Estimated by a model fitted to DFT

formula  symmetry  system  functional  result
alpha-quartz SiO2  P3221  Y on Si's site next to interstitial Li  surrogate hybrid DFT (HSE06)  binding energy (positive if they attract) (Y_Si(+1) + Li_i(+1) → Y_Si–Li_i(+2)) 0.03 eV
bixbyite In2O3  Ia-3  Zn on In's site next to interstitial Cl  ML-hybrid DFT (HSE06)  binding energy (positive if they attract) (Zn_In(+1) + Cl_i(+1) → Zn_In–Cl_i(+2)) 0.3 eV
cubic BAs  F$\bar{4}$3m, No. 216  defect pair of interstitial oxygen and interstitial vanadium  ML-predicted hybrid DFT (HSE06)  binding energy (positive if they attract) (O_i(0) + vanadium_i(+1) → O_i–vanadium_i(+1)) 0.71 eV
zincblende InP  -  chlorine–phosphorus defect pair (Cl$_{\mathrm{P}}$–P$_{\mathrm{i}}$)  estimated hybrid DFT (HSE06)  binding energy (positive if they attract) (Fermi level at the valence band's top) -1.08 eV
β-Ga2O3  C2/m  Mo on Ga's site next to interstitial Ga  ML-hybrid DFT (HSE06)  binding energy (positive if they attract) (Mo_Ga(0) + Ga_i(+1) + 2 e⁻ → Mo_Ga–Ga_i(-1)) 0.8 eV
ferroelectric orthorhombic HfO$_2$  -  beryllium–nitrogen defect pair (Be$_{\mathrm{Hf}}$–N$_{\mathrm{O}}$)  surrogate hybrid DFT (HSE06)  binding energy (positive if they attract) (between neutral defects) 3.08 eV
zincblende GaAs  F$\bar{4}$3m, No. 216  arsenic–tin defect pair (As$_{\mathrm{Ga}}$–Sn$_{\mathrm{Ga}}$)  surrogate hybrid DFT (HSE06)  binding energy (positive if they attract) (Fermi level at the valence band's top) -0.58 eV
4H-SiC  -  chromium–potassium defect pair (Cr$_{\mathrm{i}}$–K$_{\mathrm{i}}$)  estimated hybrid DFT (HSE06)  binding energy (positive if they attract) (Fermi level at mid-gap) -0.1 eV
zincblende SiGe  F$\bar{4}$3m, No. 216  indium–vacancy defect pair (In$_{\mathrm{Ge}}$–V$_{\mathrm{Si}}$), alloy in an ordered configuration  surrogate hybrid DFT (HSE06)  binding energy (positive if they attract) (In_Ge(-1) + v_Si(+1) → In_Ge–v_Si(0)) 1.34 eV
cubic diamond (C)  -  gold–silicon defect pair (Au$_{\mathrm{C}}$–Si$_{\mathrm{C}}$)  estimated hybrid DFT (HSE06)  binding energy (positive if they attract) (Au_C(-2) + Si_C(0) → Au_C–Si_C(-2)) 0.2 eV
hexagonal La$_2$O$_3$  -  carbon–nickel defect pair (C$_{\mathrm{O}}$–Ni$_{\mathrm{La}}$)  estimated hybrid DFT (HSE06)  binding energy (positive if they attract) (C_O(-1) + Ni_La(-1) → C_O–Ni_La(-2)) 0.95 eV
beta-Si3N4  P63/m  B on Si's site next to C on Si's site  ML-hybrid DFT (HSE06)  binding energy (positive if they attract) (B_Si(-1) + C_Si(0) → B_Si–C_Si(-1)) 0.07 eV
wurtzite AlN  -  arsenic–cadmium defect pair (As$_{\mathrm{N}}$–Cd$_{\mathrm{Al}}$)  surrogate hybrid DFT (HSE06)  binding energy (positive if they attract) (Fermi level at the conduction band's bottom) -0.01 eV
2H-WSe$_2$  P6$_3$/mmc, No. 194  tin–manganese defect pair (Sn$_{\mathrm{W}}$–Mn$_{\mathrm{i}}$)  ML-predicted hybrid DFT (HSE06)  binding energy (positive if they attract) (between neutral defects) 2.85 eV
wurtzite GaN  -  vacancy–sodium defect pair (V$_{\mathrm{Ga}}$–Na$_{\mathrm{i}}$)  ML-predicted hybrid DFT (HSE06)  binding energy (positive if they attract) (Fermi level at mid-gap) 2.34 eV
cuprite Cu$_2$O  -  sodium–iron defect pair (Na$_{\mathrm{Cu}}$–Fe$_{\mathrm{i}}$)  estimated hybrid DFT (HSE06)  binding energy (positive if they attract) (Na_Cu(0) + Fe_i(0) → Na_Cu–Fe_i(0)) 0.09 eV